Estimated by a model fitted to DFT

Task: estimate the estimated HSE06 result for Mg on Hf's site next to O on Hf's site in HfO2 in Pca21.
Answer: binding energy (positive if they attract) (Fermi level at the conduction band's bottom) -0.82 eV

Q: What does ML-HSE06 give for a Fe interstitial next to In at the Zn position in wurtzite ZnO?
A: The binding energy (positive if they attract) (In_Zn(+1) + Fe_i(+1) → In_Zn–Fe_i(+2)) is -0.58 eV.

Q: What does ML-predicted HSE06 give for a Cr interstitial next to a C-on-Si antisite defect in 4H-SiC?
A: The binding energy (positive if they attract) (C_Si(0) + Cr_i(+2) → C_Si–Cr_i(+2)) is 1.63 eV.

Task: estimate the surrogate HSE06 result for a H interstitial next to a Cr interstitial in theta-Al2O3.
Answer: binding energy (positive if they attract) (Fermi level at the valence band's top) -1.35 eV

Q: What does ML-HSE06 give for a K interstitial next to a Zr vacancy in monoclinic ZrO2?
A: The binding energy (positive if they attract) (between neutral defects) is 5.33 eV.

Q: What does ML-predicted HSE06 give for Li on In's site next to Zn on In's site in bixbyite In2O3 in Ia-3?
A: The binding energy (positive if they attract) (Fermi level at the conduction band's bottom) is -0.7 eV.

Task: estimate the ML-predicted HSE06 result for a Cr interstitial next to a Co interstitial in c-Si.
Answer: binding energy (positive if they attract) (Fermi level at the valence band's top) -0.09 eV

Task: estimate the surrogate HSE06 result for a Li interstitial next to S at the As position in cubic BAs.
Answer: binding energy (positive if they attract) (between neutral defects) 1.11 eV

Task: estimate the estimated HSE06 result for a N interstitial next to a Ga interstitial in alpha-GaN.
Answer: binding energy (positive if they attract) (Ga_i(+2) + N_i(+1) → Ga_i–N_i(+3)) 1.03 eV

Q: What does ML-estimated HSE06 give for a vanadium interstitial next to a F interstitial in alpha-quartz SiO2 in P3_221?
A: The binding energy (positive if they attract) (Fermi level at mid-gap) is 2.22 eV.

Q: What does ML-predicted HSE06 give for Y on B's site next to interstitial N in BN in F-43m?
A: The binding energy (positive if they attract) (Y_B(0) + N_i(0) → Y_B–N_i(0)) is 0.74 eV.

Task: estimate the surrogate HSE06 result for a Be interstitial next to a Hf-on-O antisite defect in ordered Hf0.5Zr0.5O2 in Pc (an ordered alloy).
Answer: binding energy (positive if they attract) (Hf_O(-2) + Be_i(-2) → Hf_O–Be_i(-4)) 1.03 eV

Task: estimate the surrogate HSE06 result for Ga on Al's site next to Sb on Al's site in wurtzite AlN in P63mc.
Answer: binding energy (positive if they attract) (Ga_Al(0) + Sb_Al(+2) → Ga_Al–Sb_Al(+2)) 0 eV

Q: What does ML-estimated HSE06 give for a Ga vacancy next to P at the Ga position in zincblende GaAs?
A: The binding energy (positive if they attract) (P_Ga(+2) + v_Ga(-1) → P_Ga–v_Ga(+1)) is 0.99 eV.

Task: estimate the ML-HSE06 result for P at the Ga position next to Cl at the O position in monoclinic Ga2O3.
Answer: binding energy (positive if they attract) (Cl_O(+1) + P_Ga(0) → Cl_O–P_Ga(+1)) 0.38 eV

Task: estimate the estimated HSE06 result for Ga at the Zr position next to Ga at the Si position in ZrSiO4 in I4_1/amd.
Answer: binding energy (positive if they attract) (Ga_Si(-1) + Ga_Zr(0) → Ga_Si–Ga_Zr(-1)) 0.45 eV